Surrogate-model predictions

Pt_C-Ge_C in cubic diamond (C) was studied in ML-DFT-HSE06 (remark: shallow levels aren't counted), where its (1-/2-) double acceptor level above the valence band equals 4.39 eV.
Se_C-Sc_Si in 4H-SiC (P6₃mc, #186) was studied in surrogate DFT-HSE06 (remark: shallow levels aren't counted), where its (0/1-) acceptor level above the valence band equals 3.09 eV.
Asᵢ diffusion in fluorite-type CaF₂ (Fm3̄m, #225) (+1 charge state) was studied in ML-estimated DFT-r2SCAN, where its migration barrier equals 1.14 eV.
Hᵢ-B_Hf in hafnium oxide (HfO₂) (Pca2₁, #29) was studied in estimated DFT-HSE06, where its binding energy for neutral pair from neutral constituents (positive = bound) equals 5.68 eV.
Within ML-DFT-HSE06, Mg on Al's site next to Re on Al's site in α-Al2O3 (R-3c) is found to have a binding energy for n-type limit, E_F = E_c (positive = bound) of -0.74 eV.
Within ML-estimated DFT-HSE06, Coᵢ-As_O in hafnium zirconium oxide (HfZrO₄) (Pc, #7) (ordered alloy) is found to have a binding energy for neutral pair from neutral constituents (positive = bound) of 2.51 eV.
Within estimated DFT-HSE06, Hᵢ-Se_O in cubic Sc₂O₃ is found to have a binding energy for neutral pair from neutral constituents (positive = bound) of 0.45 eV.
N on O's site next to interstitial C in monoclinic ZrO2 (P21/c) was studied in estimated DFT-HSE06 (remark: shallow levels aren't counted), where its (3+/1+) transition level above the valence band equals 3.13 eV.
Within ML-DFT-HSE06, Hᵢ-Hf_Ga in gallium nitride (GaN) is found to have a binding energy for Hf_Ga¹⁺ + Hᵢ¹⁻ → (Hf_Ga–Hᵢ)⁰ (positive = bound) of 1.19 eV.
Nb_Al-I_N in aluminum nitride (AlN) was studied in ML-DFT-HSE06 (remark: shallow levels aren't counted), where its (3+/2+) triple donor level above the valence band equals 2.35 eV.
C on O's site next to interstitial F in wurtzite ZnO (P63mc) was studied in surrogate DFT-HSE06 (remark: shallow levels aren't counted), where its (1+/0) donor level above the valence band equals 1.52 eV.
Within ML-DFT-HSE06, Sr_Ga-N_O in beta-Ga₂O₃ (C2/m, #12) (remark: shallow levels aren't counted) is found to have a (3+/2+) triple donor level above the valence band of 1.23 eV.
Within ML-predicted DFT-HSE06, Crᵢ-V_P in indium phosphide (InP) is found to have a binding energy for V_P¹⁺ + Crᵢ¹⁺ → (V_P–Crᵢ)²⁺ (positive = bound) of 0.65 eV.
Within ML-predicted DFT-HSE06, interstitial vanadium diffusion in β-Si₃N₄ (P6₃/m, #176) (neutral) is found to have a migration barrier of 0.72 eV.
Within ML-DFT-HSE06, Ti_Y-Ga_Y in cubic Y₂O₃ (Ia3̄, #206) (remark: shallow levels aren't counted) is found to have a (2+/1+) double donor level above the valence band of 0.52 eV.
Within ML-estimated DFT-HSE06, Niᵢ-Y_Si in zircon-type HfSiO₄ is found to have a binding energy for neutral pair from neutral constituents (positive = bound) of 3.35 eV.
Diffusion of Si-site Sr via Si vacancies in Si (-2 charge state) was studied in estimated DFT-r2SCAN, where its migration barrier equals 2.31 eV.
Within ML-DFT-HSE06, Niᵢ-Hf_In in bixbyite In₂O₃ is found to have a binding energy for neutral pair from neutral constituents (positive = bound) of 0.03 eV.
Diffusion of Rh-site Au via Rh vacancies in Rh was studied in ML-predicted DFT-r2SCAN, where its migration barrier equals 1.85 eV.
La migration by the vacancy mechanism in TiSi2 (Fddd) (C54, on Ti's site, paired with a vacancy of Ti) was studied in estimated DFT-r2SCAN, where its migration barrier equals 3.76 eV.
Within ML-estimated DFT-HSE06, Sn_Si-Mn_Si in zinc-blende SiGe (ordered alloy) is found to have a binding energy for Mn_Si⁰ + Sn_Si⁰ → (Mn_Si–Sn_Si)⁰ (positive = bound) of 0.07 eV.
Within ML-DFT-HSE06, As on O's site next to P on Si's site in alpha-quartz SiO2 (P3221) is found to have a binding energy for As_O⁰ + P_Si¹⁺ → (As_O–P_Si)¹⁺ (positive = bound) of 0.79 eV.
Ti migration by the vacancy mechanism in GaSb (F-43m) (zinc-blende, on Ga's site, paired with a vacancy of Ga, charge -1) was studied in estimated DFT-r2SCAN, where its migration barrier equals 1.71 eV.
Within ML-estimated DFT-HSE06, As on B's site next to interstitial K in h-BN (P63/mmc) is found to have a binding energy for n-type limit, E_F = E_c (positive = bound) of 3 eV.